Properties predicted by machine learning for possibly hypothetical materials (not first-principles results).

With ML-r²SCAN, we obtain for orthorhombic Te2GeS4 (Pnma, #62) (temperature: 300 K) a median free path (heat carriers) of 14.0 nm.